According to ML-r²SCAN, Sc<sub>4</sub>AsS<sub>3</sub> (space group Cmmm) has a formation energy per atom of -2.01 eV/atom.
At the ML-RPBE level, a (010)-oriented Ru<sub>6</sub>MnV<sub>5</sub> surface (space group Cmmm) shows a ΔE_O (RPBE) of -1.62 eV.
According to ML-r²SCAN+rVV10 with HSE06 band edges, Pm-3m KMgF3(110) on Ia-3 La2O3(110) has a hole barrier from the film into the substrate of -4.15 eV.
At the ML-r²SCAN with HSE06 band edges level, Ag vacancy in Ag7TaS6 (space group P213) (remark: further charges may be stable) shows a charge-state transition level (−/0) referenced to the VBM of 0.10 eV.
According to ML-r²SCAN+rVV10, a neutral Sb monovacancy (V<sub>Sb</sub>) in Ga<sub>4</sub>SbAs<sub>3</sub> (space group P-43m) (antimony chemical potential at its upper limit) has an energy of formation of 3.16 eV.
At the ML-r²SCAN level, TaBa<sub>3</sub>O<sub>6</sub> (space group P2<sub>1</sub>/c) shows a predicted bandgap of 0.00 eV.
According to ML-r²SCAN, N in the Pt matrix (T = 550 K) has an intergranular segregation free energy of -0.39 eV.
At the ML-HSE06 level, LiRhP2O7 (space group I4/m) shows an ion-clamped dielectric constant of 3.23.
According to ML-r²SCAN, iron digermanide (space group Cmce) has a plasma frequency ω<sub>p</sub> of 1.63 eV.
According to ML-r²SCAN, Pt<sub>4</sub>CaAs<sub>6</sub> (space group C2/c) (at T = 300 K) has an isotopically pure lattice thermal conductivity of 9.1 W/(m·K).
According to ML-r²SCAN, ThCaSi (space group P4/nmm) has a bulk modulus B<sub>0</sub> of 56 GPa.
According to ML-r²SCAN+rVV10, 29.9La<sub>2</sub>O<sub>3</sub>·45.5SiO<sub>2</sub>·18.2HfO<sub>2</sub>·6.5ZrO<sub>2</sub> glass (remark: a learned potential made the glass) has a mass density (ρ) of 5.50 g/cc.
According to ML-GGA-PBEsol, BaSi<sub>2</sub>Pb<sub>2</sub>C<sub>6</sub> (space group P2<sub>1</sub>) has a modulus of rigidity of 47.4 GPa.
At the ML-r²SCAN+rVV10 with HSE06 band edges level, a fcc Pt(111) contact on cubic Mg<sub>2</sub>Ge(111) (remark: this method failed a lab check) shows an n-type barrier height of 0.09 eV.
At the ML-r²SCAN level, a (11-2)-oriented SnAlZnCu<sub>3</sub>O<sub>6</sub> surface (space group C2) shows an ionization energy of 5.01 eV.
At the ML-r²SCAN level, Rh<sub>3</sub>Ru<sub>3</sub>Co<sub>16</sub>Ga<sub>9</sub>Cr<sub>13</sub> (space group P6<sub>3</sub>mc) shows a predicted bandgap of 0.00 eV.